Machine-learning estimates, not calculations

{"compound": "θ-Al2O3", "space_group": "C2/m", "system": "Na_Al substitutional defect with the F_O substitutional defect as its nearest neighbour", "method": "surrogate HSE06", "binding energy of the -1 complex [eV]": 2.04}
{"compound": "wurtzite AlN", "system": "Cr_i-Na_i pair", "method": "ML-HSE06", "binding energy associated with Cr_i(+2) + Na_i(+1) → Cr_i–Na_i(+3) [eV]": -0.84}
{"compound": "beta-Ga2O3", "space_group": "C2/m", "system": "Ti occupying one Ga site as a nearest neighbour of the Mn interstitial", "method": "ML-estimated HSE06", "reaction energy gain for Ti_Ga(+1) + Mn_i(+2) → Ti_Ga–Mn_i(+3) [eV]": -0.86}
{"compound": "HfO2", "space_group": "Pca21", "system": "Ti_Hf substitutional defect as a nearest neighbour of the Co interstitial", "method": "estimated HSE06", "binding energy (positive if they attract) (between neutral defects) [eV]": 1.33}